Properties predicted by machine learning

We ran ML-DFT-HSE06 on Ba2TaAlSb4 [I-4] and found that its estimated band gap is 0.53 eV.

We ran ML-DFT-HSE06 on LaCo5Sb2 [P-3] and found that its estimated band gap is 0.00 eV.

When BeCuNi10P8 [I-4m2] is calculated with ML-DFT-HSE06, the estimated band gap is 0.00 eV.

We ran ML-DFT-HSE06 on LiFe15In15AsO48 [P1] and found that its estimated band gap is 2.65 eV.